This document contains no calculations or measurements, only machine-learned estimates of what each named method would give. Some random noise has been added.

ML-predicted DFT-HSE06 binding energy (positive if they attract) (between neutral defects) for tungsten at an interstitial site next to palladium at an interstitial site (W<sub>i</sub>–Pd<sub>i</sub>) in zincblende SiGe (an ordered alloy): about 1.0 eV.
If ML-predicted DFT-HSE06 is used for diamond-cubic Ge (Fd-3m) containing one chlorine atom in an interstitial position attached to the vacancy-centred CV cluster, the resulting interstitial binding energy (relative to the existing neutral cluster and a distant neutral interstitial, positive if bound) is 3.0 eV.
In ML-predicted DFT-HSE06, the binding energy (positive if they attract) (between neutral defects) associated with the C–S complex (C_{i}–S_{Si}) in diamond cubic Si is 1.99 eV.
For reference, the ML-predicted DFT-HSE06 trapping energy (energy released when the neutral cluster binds one more neutral interstitial) for the chlorine interstitial bound to a monovacancy with three P substituted in its first shell in Ge is 2.7 eV.
